Estimated by a model fitted to DFT

crystal	functional	remark	work of separation [J/m²]
Nb(110)/CaMg$_2$Sb$_2$(0001) junction	ML-r²SCAN+rVV10	this method failed a lab check: work of separation	1.58
HfMo$_2$(100)/Ca(100) junction	ML-r²SCAN+rVV10	-	2.61
I4/mmm Gd2BiO2(103) on R-3 Ba2BiSbO6(10-14)	ML-r²SCAN+rVV10	this method failed a lab check: work of separation	1.51
hexagonal CdSe(10$\bar{1}$0)/SrCaGe(001) junction	ML-r²SCAN+rVV10	-	1.14